Crystal  Space group  Case  Method  Remark  Result
β-Al0.5In0.25Ga1.25O3/β-Al1.25In0.5Ga0.25O3 heterojunction, strained to β-Ga2O3 (001)  -  -  an ML model of a dielectric-dependent hybrid with spin–orbit coupling  this method failed a lab check  ΔEc (β-Al1.25In0.5Ga0.25O3 relative to β-Al0.5In0.25Ga1.25O3) 0.2 eV
O-doped Al at 800 K  -  -  ML-r2SCAN  -  GB segregation free energy -0.3 eV
film of BeSe(110) on Mg3Nb6O11(10-10)  -  -  ML-r2SCAN+rVV10 with HSE06 band edges  -  ΔEv (BeSe relative to Mg3Nb6O11) -1.0 eV
orthorhombic Ca2TiO4  No. 62  F_O, optimal growth conditions for forming the defect  ML-r2SCAN with HSE06 band edges  further charges may be stable  E_form (EF at midgap) -0.3 eV
Rb4VSe4  P-421c  (111) surface  ML-r2SCAN  -  γ_surf 0.2 J/m2
monoclinic BiNbO  No. 11  (1 1 1) surface plane  ML-r2SCAN  -  γ_surf 0.4 J/m2
monoclinic Fe(NLi3)2C2O4  No. 15  -  ML-r2SCAN+U+rVV10 and HSE06  -  ε∞ 2.8
film of CaTe(100) on GaAs(110)  -  -  ML-r2SCAN+rVV10  this method failed a lab check  work of separation (WoS) 0.3 J/m2
rhombohedral PdPtAgB  No. 160  -  ML-r2SCAN  -  modulus of rigidity 46 GPa
triclinic AgCa3GaS5  No. 1  -  ML-r2SCAN  -  average lattice thermal conductivity κL at 300 K without isotope scattering (Boltzmann transport equation, r2SCAN) 0.9 W/m·K
tetragonal La2CaO4  No. 139  (1 0 2) surface plane  ML-r2SCAN  -  γ_surf 0.7 J/m2
Sn(110)/cubic C(110) Schottky contact  -  -  ML-r2SCAN+rVV10 with HSE06 band edges  this method failed a lab check  φBn 4.2 eV
orthorhombic SrMgAg4  No. 65  -  ML-r2SCAN  -  ωp 6.1 eV
monoclinic Cd4In4As4SeS3  No. 7  -  ML-r2SCAN+rVV10  -  compression modulus 59 GPa
rhombohedral Sb2Te2S  No. 166  Sn_Sb  ML-r2SCAN+rVV10 with HSE06 band edges  further charges may be stable  acceptor ionization energy (0/1-) 0.0 eV
tetragonal Ti2Al2GePdC4  No. 123  -  ML-HSE06  -  predicted bandgap 0.0 eV
cubic CdS2  No. 205  Te_S, optimal growth conditions for forming the defect  ML-r2SCAN with HSE06 band edges  further charges may be stable  E_form (EF at midgap) 0.7 eV
monoclinic RaInPaO5  No. 15  -  ML-r2SCAN  -  effective mass (holes) 1.9 m₀
monoclinic Mg2Au5  No. 15  (1 1 -3) surface plane  ML-r2SCAN  -  work function Φ 4.5 eV
TlCuHfS3  Pnnm  -  ML-r2SCAN  -  ε(0) 32
Np3Bi2Se  I4/mmm  -  ML-r2SCAN  -  formation enthalpy -0.9 eV per atom
amorphous Hf48Ge22Al15La15 oxide  -  -  ML-r2SCAN+rVV10  a learned potential made the glass  Young's modulus E 115 GPa
C40-type TaSi2(11−21)/CuPd(110) interface  -  -  ML-r2SCAN+rVV10  this method failed a lab check  interfacial cleavage energy 3.9 J/m2
orthorhombic LiMgAs  No. 62  (1 0 1) surface plane  ML-r2SCAN+rVV10  -  ionization potential 3.8 eV
film of Na3Sb(10-11) on BeAl2O4(101)  -  -  ML-r2SCAN+rVV10 with HSE06 band edges  -  ΔEv (Na3Sb relative to BeAl2O4) 4.0 eV
orthorhombic K2AuAs  No. 63  Sr_K  ML-r2SCAN+rVV10 with HSE06 band edges  further charges may be stable  (1+/0) donor level above the valence band 1.5 eV
hexagonal PtAl  No. 194  (10-10) surface plane  ML-RPBE  -  OH adsorption energy (RPBE) -0.8 eV
monoclinic Sc8Mn2Te7Se7  No. 14  -  ML-r2SCAN+rVV10  -  predicted bandgap 0.6 eV
glassy Ge0.52Ta0.48O2.24  -  -  ML-r2SCAN  a learned potential made the glass  static dielectric constant 11
SiGe (Ge fraction 0.75)/SiGe (Ge fraction 0.28125) heterojunction, strained to Si0.875Sn0.125 (001)  -  -  ML-HSE06 with spin–orbit coupling  this method failed a lab check  ΔEv (Si0.25Ge0.75 relative to Si0.71875Ge0.28125) 0.3 eV
triclinic Li4AgF5  No. 1  -  ML-r2SCAN  -  effective mass (holes) 6 m₀
V3Ir contact to Si(110)  -  -  ML-r2SCAN with HSE06 band edges  this method failed a lab check  φBn 0.6 eV